Neural-network predictions for possibly hypothetical materials (not calculations).

ML-r2SCAN predicts that Ni₃RhPt₂(010) surface in Cmmm has a H adsorption energy (r2SCAN) of -0.61 eV.
an ML model of the study of adsorption in HSE06 (starting from r2SCAN's structures) predicts that the (10-11) surface of Co3Be2 in P-3m1 has an E_ads of CO (HSE06) of -2.14 eV.
ML-RPBE gives ZrSc₂FeP₄(105) surface in Immm an E_ad of C using RPBE of 3.01 eV.
ML-RPBE predicts that the (001) surface of CoCu3Si4 in P21/m has an E_ad of H using RPBE of -0.25 eV.
ML-RPBE gives Mn₉Se₂(110) surface in Cmc2₁ an E_ad of N using RPBE of -0.96 eV.
an ML model of the study of adsorption in HSE06 (starting from r2SCAN's structures) gives PtAg₃(111) surface in Pm3̄m an E_ads of OH (HSE06) of 0.84 eV.
ML-r2SCAN predicts that UInTe(101̄1) surface in P3̄m1 has an O adsorption energy (r2SCAN) of -1.79 eV.
ML-RPBE predicts that the (100) surface of Ni7InS2 in I4/mmm has a RPBE adsorption energy of CO of -1.78 eV.
ML-RPBE predicts that MgCu₂Ag(001) surface in P4mm has a RPBE adsorption energy of OH of -0.68 eV.
an ML model of the study of adsorption in HSE06+D4 (starting from r2SCAN's structures) predicts that YTi₃N₄(010) surface in Cmmm has a HSE06+D4 adsorption energy of hydrogen of -0.27 eV.
an ML model of the study of adsorption in HSE06+D4 (starting from r2SCAN+rVV10's structures) predicts that the (010) surface of Ba3AgAu2 in Cmmm has a HSE06+D4 adsorption energy of sulfur of -2.24 eV.
ML-RPBE predicts that the (111) surface of Y2Pt4AuSi3 in P-4m2 has an E_ad of S using RPBE of -1.46 eV.
ML-RPBE gives the (201) surface of Ca3Ga4O9 in Cmm2 an E_ad of O using RPBE of 2.17 eV.
ML-RPBE gives Ta₃Nb₃Zn₄Rh₃Au₆(202̄1) surface in P3̄m1 an E_ad of H using RPBE of -0.49 eV.
an ML model of the study of adsorption in HSE06+D4 (starting from r2SCAN's structures) predicts that Rh₂IrSi(110) surface in Fm3̄m has a HSE06+D4 adsorption energy of hydrogen of -0.85 eV.
ML-BEEF-vdW, on RPBE's structures gives La₉Ga₂Sb₃N(010) surface in Cmmm an OH adsorption energy (BEEF-vdW) of -2.07 eV.
ML-RPBE predicts that Li₂Cu₃Sn₂(0001) surface in R3m has a RPBE adsorption energy of OH of -0.88 eV.
an ML model of the study of adsorption in HSE06+D4 (starting from r2SCAN's structures) predicts that the (101) surface of Sr2PaP3 in Immm has a HSE06+D4 adsorption energy of sulfur of -1.55 eV.
ML-RPBE gives La₁₃Ni₇Sn₃Ru(112̄1) surface in P6mm an E_ad of O using RPBE of -2.61 eV.
an ML model of the study of adsorption in HSE06 (starting from r2SCAN+rVV10's structures) predicts that the (110) surface of AgB2AuS4 in I-42d has a S adsorption energy (HSE06) of 0.45 eV.
ML-BEEF-vdW, on RPBE's structures gives SrW₆O₁₂(101̄1) surface in R3̄ an adsorption energy ΔE_H calculated with the BEEF-vdW functional of 0.37 eV.
ML-RPBE predicts that Zr₄AlN₂(001) surface in Cmcm has an E_ad of H using RPBE of -1.21 eV.
an ML model of the study of adsorption in HSE06+D4 (starting from r2SCAN+rVV10's structures) gives VCoRhIr(001) surface in Pmmm a HSE06+D4 adsorption energy of oxygen of -0.95 eV.
ML-r2SCAN predicts that Hf₉Ti₄Ga₉Pd₂(102) surface in P2 has a H adsorption energy (r2SCAN) of -1.31 eV.